Estimates, from a fitted model

# ML-estimated heat of formation [eV/atom]; ML-estimated Debye temperature Θ_D [K]; ML-estimated highest phonon frequency [cm-1]
Li16Ta2N8O: -1.03 601 839
Cl<sub>6</sub>GdLi<sub>2</sub>Na: -2.32 251 310
Nb<sub>4</sub>Ti: -0.05 265 223
DyO<sub>3</sub>Y: -3.91 445 621
AuS: -0.04 143 347
MgO<sub>5</sub>Sm<sub>2</sub>Sr: -3.49 440 652
Fe<sub>3</sub>Na<sub>2</sub>NdO<sub>7</sub>: -2.20 484 668
La<sub>2</sub>O<sub>2</sub>Ta: -2.42 285 426
Cu<sub>4</sub>V<sub>3</sub>: 0.06 400 307
PbS<sub>2</sub>: -0.36 206 471
Co<sub>3</sub>Tl<sub>9</sub>Y: 0.02 162 194
Ni<sub>2</sub>MnGa<sub>0.3</sub>Si<sub>0.7</sub>: -0.42 369 348
TlRbS: -0.81 128 223
Br<sub>4</sub>KTl (I4<sub>1</sub>/a): -1.06 110 205
In<sub>5</sub>Cu<sub>5.064</sub>P<sub>1.266</sub>S<sub>7</sub>O<sub>4</sub>: -0.89 272 685
Cl<sub>2</sub>Er<sub>2</sub>O<sub>4</sub>Si: -3.37 351 963
Fe<sub>0.1536</sub>Zn<sub>1.7664</sub>Ti<sub>1.04</sub>O<sub>4</sub>: -2.46 512 742
Ag<sub>2</sub>Se<sub>0.8</sub>S<sub>0.2</sub>: -0.12 152 257
TiAl0.7Pd1.3: -0.68 311 319
Ce<sub>31</sub>Sn<sub>20</sub>: -0.77 188 161
Pt3Pd: -0.01 249 204
In<sub>2</sub>Ni: -0.20 268 191
Na6TiCu3Br16: -1.28 148 277
CuAs<sub>0.8</sub>P<sub>0.2</sub>O<sub>5.5</sub>H<sub>4</sub>: -1.20 399 2980